These calculated values have been blurred a little, so none is exact

{"formula": "HfZrO4", "sg": "Pc", "case": "Ta on Hf's site next to Y on Hf's site, an ordered alloy", "xc": "approximate DFT-HSE06", "remark": "some electrons of Ta_Hf–Y_Hf(-4) may be the host's own; some electrons of Ta_Hf–Y_Hf(-5) may be the host's own; Ta_Hf–Y_Hf(-5) may not be converged", "transition level below conduction band (-4/-5) [eV]": 0.6}
{"formula": "bixbyite In2O3", "sg": "Ia-3", "case": "C on O's site next to interstitial H", "xc": "approximate DFT-HSE06", "transition level below conduction band (+1/-1) [eV]": -0.07}
{"formula": "magnesium monoxide", "case": "N-N pair (N_O–N_O)", "xc": "approximate DFT-HSE06", "remark": "N_O–N_O(+4) may not be converged", "transition level below conduction band (+4/+3) [eV]": 6.1}
{"formula": "monoclinic hafnium(IV) oxide", "case": "Zr-C pair (Zr_Hf–C_O)", "xc": "approximate DFT-HSE06", "transition level below conduction band (+3/+1) [eV]": 3.16}